These calculated values have been blurred a little, so none is exact

A vacant O site next to F on the O sublattice in HfO2 [Pca21] was studied in approximate HSE06, where its ε(+1/0) above the valence band maximum equals 5.16 eV.

Within approximate HSE06, the Sr_Zr-H_i complex in m-ZrO2 is found to have a transition level above valence band (-1/-3) of 4.7 eV.

The nearest-neighbour pair of one F atom in an interstitial position and one Ge atom in place of a host Si atom in α-quartz SiO2 was studied in approximate HSE06 (remark: Ge_Si–F_i(+1) can rearrange into a lower defect; Ge_Si–F_i can rearrange into a lower defect), where its transition level above valence band (+1/0) equals 0.51 eV.

Within approximate HSE06, a vacant aluminum site beside hafnium in place of one aluminum atom in θ-Al2O3 (remark: at or just beyond a band edge in HSE06) is found to have a transition level for -2/-3 relative to the VBM of 6.36 eV.

Within approximate HSE06, a nearest-neighbor pair of a missing O atom and N at an O site in rock-salt MgO (remark: N_O–v_O(+5) may not be converged) is found to have a transition level above valence band (+5/+2) of 0.04 eV.

A complex of Cl on the C site and P on the Si site in 4H-SiC was studied in approximate HSE06 (remark: Cl_C–P_Si(+4) may not be converged), where its +4/+3 ionization level above the VBM equals 0.27 eV.

Within approximate HSE06, substitutional La on the Zr sublattice next to N in place of one O atom in HfZrO4 [Pc] (an ordered alloy) is found to have a thermodynamic +2/+1 level above the valence band of 1.33 eV.

Within approximate HSE06, a complex of C on the Si site and a H atom at an interstitial site in diamond cubic Si [Fd-3m] is found to have a thermodynamic 0/-1 level above the valence band of 1.06 eV.

Sn occupying one Ga site with a vacant N site as its nearest neighbour in wurtzite GaN was studied in approximate HSE06, where its ε(+2/+1) above the valence band maximum equals 2.23 eV.

B on Ga's site next to Ga on As's site in zinc-blende GaAs [F-43m] was studied in approximate HSE06 (remark: B_Ga–Ga_As can rearrange into a lower defect), where its transition level above valence band (0/-1) equals 0.43 eV.